Rough figures, taken from calculations and perturbed at random

Q: What does approximate HSE06 give for the phosphorus-hydrogen pair (P_Si–H_i) in hafnium silicate (I4_1/amd)?
A: The E_b ((P_Si-H_i) (q = -2) formed from P_Si (q = -1) + H_i (q = -1), energy cost of separating the pair) is -0.04 eV.

Q: What does approximate r²SCAN give for Se migration by the vacancy mechanism in SiC (F-43m) (3C, on Si's site, paired with a vacancy of Si, charge +1, unpaired electrons: 1)?
A: The E_mig for 3D diffusion is 6.26 eV.

Task: estimate the approximate HSE06 result for a vacancy of Si next to interstitial O in diamond cubic Si (Fd-3m).
Answer: E_b ((Va_Si-O_i) (q = +1) formed from Va_Si (q = +1) + O_i (q = 0), energy cost of separating the pair) 1.82 eV

Q: What does approximate HSE06 give for the carbon-lithium pair (C_Ga–Li_Ga) in wurtzite gallium nitride (remark: the host may rearrange around C_Ga–Li_Ga(+2))?
A: The E_b ((C_Ga-Li_Ga) (q = +2) formed from C_Ga (q = +2) + Li_Ga (q = 0), energy cost of separating the pair) is 1.77 eV.

Q: What does approximate HSE06 give for the niobium-vacancy pair (Nb_Hf–Va_O) in monoclinic hafnium oxide (P2_1/c)?
A: The E_b ((Nb_Hf-Va_O) (q = +1) formed from Nb_Hf (q = 0) + Va_O (q = +1), energy cost of separating the pair) is 0.47 eV.

Task: estimate the approximate HSE06 result for the germanium-vacancy pair (Ge_Al–Va_Al) in alpha-alumina (remark: Ge_Al–v_Al can rearrange into a lower defect; v_Al can rearrange into a lower defect).
Answer: E_b ((Ge_Al-Va_Al) (q = +1) formed from Ge_Al (q = +1) + Va_Al (q = 0), energy cost of separating the pair) 0.97 eV

Q: What does approximate r²SCAN give for nitrogen interstitial migration in boron arsenide (F-43m) (zinc-blende, +1 charge state)?
A: The E_mig for 3D diffusion is 1.62 eV.

Q: What does approximate HSE06 give for the carbon-hafnium pair (C_Si–Hf_Si) in quartz (silica) (P3_221) (remark: C_Si–Hf_Si can rearrange into a lower defect)?
A: The E_b ((C_Si-Hf_Si) (q = 0) formed from C_Si (q = 0) + Hf_Si (q = 0), energy cost of separating the pair) is 0.51 eV.

Task: estimate the approximate HSE06 result for the arsenic-gallium pair (As_Ge–Ga_Ge) in diamond-cubic germanium.
Answer: E_b (neutral defects, energy cost of separating the pair) 1.22 eV

Task: estimate the approximate r²SCAN result for gallium interstitial migration in lanthanum oxide (P-3m1) (hexagonal, +1 charge state).
Answer: ΔE_m for migration in the (0 0 1) plane 1.16 eV

Task: estimate the approximate HSE06 result for Zn on Sn's site next to a vacancy of O in rutile SnO2 (P42/mnm).
Answer: E_b (n-type limit, E_F = E_c, energy cost of separating the pair) 1.99 eV

Task: estimate the approximate HSE06 result for the carbon-vacancy pair (C_O–Va_O) in beta-gallium oxide (C2/m).
Answer: E_b ((C_O-Va_O) (q = -2) formed from C_O (q = -2) + Va_O (q = 0), energy cost of separating the pair) 0.86 eV

Q: What does approximate HSE06 give for nitrogen interstitial migration in molybdenum disulfide (P6_3/mmc) (bulk 2H, -1 charge state)?
A: The ΔE_m for migration in the (0 0 1) plane is 2.47 eV.

Task: estimate the approximate HSE06 result for the boron-vacancy pair (B_Mg–Va_Mg) in rock-salt magnesium oxide.
Answer: acceptor ionization energy (-1/0) 0.89 eV

Q: What does approximate HSE06 give for the silicon-vacancy pair (Si_Ga–Va_In) in IGZO (P2/m) (ordered mixed crystal) (remark: Si_Ga–v_In can rearrange into a lower defect)?
A: The E_b ((Si_Ga-Va_In) (q = -1) formed from Si_Ga (q = +1) + Va_In (q = -2), energy cost of separating the pair) is 0.63 eV.

Task: estimate the approximate HSE06 result for the beryllium-magnesium pair (Be_B–Mg_B) in cubic boron nitride.
Answer: transition level ε(-2/-1) measured from the VBM 1.79 eV

Task: estimate the approximate HSE06 result for the gallium-silicon pair (Ga_In–Si_In) in bixbyite indium oxide.
Answer: transition level ε(+1/+2) measured down from the CBM 1.68 eV

Q: What does approximate HSE06 give for the yttrium-yttrium pair (Y_Ti–Y_Ti) in anatase titanium dioxide?
A: The E_b ((Y_Ti-Y_Ti) (q = 0) formed from Y_Ti (q = 0) + Y_Ti (q = 0), energy cost of separating the pair) is 0.48 eV.

Task: estimate the approximate HSE06 result for the beryllium-zinc pair (Be_In–Zn_In) in zinc-blende indium phosphide (F-43m).
Answer: E_b (n-type limit, E_F = E_c, energy cost of separating the pair) -0.32 eV

Task: estimate the approximate r²SCAN result for Al migration by the interstitial mechanism in Si2N2O (Cmc21) (orthorhombic, charge +3).
Answer: migration energy barrier along the [0 0 1] direction 0.45 eV

Task: estimate the approximate HSE06 result for hydrogen interstitial migration in yttrium fluoride (Pnma) (orthorhombic, -1 charge state).
Answer: E_mig for 3D diffusion 0.44 eV

Task: estimate the approximate HSE06 result for tungsten-site titanium in 2H-tungsten disulfide (P6_3/mmc).
Answer: acceptor ionization energy (-1/0) 0.39 eV

Task: estimate the approximate HSE06 result for the strontium-titanium pair (Sr_Hf–Ti_Hf) in HZO (Pc) (ordered mixed crystal) (remark: the host may rearrange around Sr_Hf–Ti_Hf(0)).
Answer: E_b (neutral defects, energy cost of separating the pair) 0.67 eV

Q: What does approximate HSE06 give for the carbon-yttrium pair (C_O–Y_Zr) in monoclinic zirconia (remark: C_O–Y_Zr(+5) may not be converged; C_O(+6) may not be converged)?
A: The E_b ((C_O-Y_Zr) (q = +5) formed from C_O (q = +6) + Y_Zr (q = -1), energy cost of separating the pair) is 1.05 eV.

Q: What does approximate HSE06 give for the copper-gallium pair (Cu_Ga–Ga_As) in ZB gallium arsenide (remark: Cu_Ga–Ga_As can rearrange into a lower defect)?
A: The acceptor ionization energy (-1/0) is 0.44 eV.

Q: What does approximate r²SCAN give for C migration by the interstitial mechanism in ZnSe (F-43m) (zinc-blende, charge 0, unpaired electrons: 2) (remark: If the spin changes on the way, to 0 unpaired electrons, the barrier in r2SCAN could be as low as 0.99 eV; If the spin changes on the way, to 0 unpaired electrons, the barrier in HSE06 could be as low as 0.88 eV; In r2SCAN, in the smaller cell, this record's own spin lies at only 0.86 eV at the highest saddle of the path with 0 unpaired electrons)?
A: The E_mig for 3D diffusion is 1.06 eV.

Q: What does approximate r²SCAN give for migration of the Mn_Rh–Va_Rh pair in rhodium (Fm-3m) (fcc)?
A: The E_mig for 3D diffusion is 1.73 eV.